Surrogate-model predictions

According to ML-predicted HSE06, the first-neighbour pair formed by F on the P sublattice and the Zn-on-In substitution in zinc-blende InP has a complex binding energy, F_P(+2) + Zn_In(-1) → F_P–Zn_In(+1) of 1.06 eV.
At the ML-HSE06 level, selenium replacing a phosphorus atom beside cadmium in place of one gallium atom in zinc-blende GaP shows a binding energy with the Fermi level at the conduction band's bottom of 0.58 eV.
According to ML-HSE06, Hf on Al's site next to Hf on Al's site in zinc-blende AlAs has a neutral-state association energy of 0.45 eV.
At the ML-predicted HSE06 level, a nearest-neighbor pair of interstitial F and Mg on the Ge site in quartz-type GeO2 shows a complex binding energy, Mg_Ge(-1) + F_i(-1) → Mg_Ge–F_i(-2) of 0.28 eV.
According to estimated HSE06, B on Si's site next to Li on Si's site in alpha-quartz SiO2 has a binding energy (Fermi level at the valence band's top) of 1.66 eV.
According to surrogate HSE06, a Si vacancy next to a Li atom at an interstitial site in 3C-SiC has a binding energy when E_F lies at the conduction band's bottom of 2.44 eV.
At the surrogate HSE06 level, a complex of Be replacing a Zr atom and Li substituting for Zr in Hf0.5Zr0.5O2 in hafnia's polar orthorhombic form, with Hf and Zr in alternate (001) planes shows a binding energy in the neutral charge state of 1.7 eV.
According to ML-estimated HSE06, the Mg_Al-Sc_Al complex in sapphire (Al2O3) has an association energy for Mg_Al(0) + Sc_Al(0) → Mg_Al–Sc_Al(0) of 0.24 eV.